Estimates, from a fitted model

We take the ML-estimated band gap energy of As2 Ca3 to be 3.1 eV. We take the ML-estimated band gap energy of CrY0.2Pb0.8O4 to be 1.7 eV. We take the ML-estimated band gap energy of Zr0.98Cu0.02O2 to be 5.0 eV. We take the ML-estimated band gap energy of Cl4 I2 Rb2 Zr1 to be 2.9 eV. We take the ML-estimated band gap energy of Sr1.724H2.447Cl0.25Br0.75 to be 3.3 eV. We take the ML-estimated band gap energy of Ca3Si0.86Ge0.14O to be 0.8 eV. We take the ML-estimated band gap energy of Li0.2Zn0.5Ge1.8Ga0.5N3 to be 3.2 eV.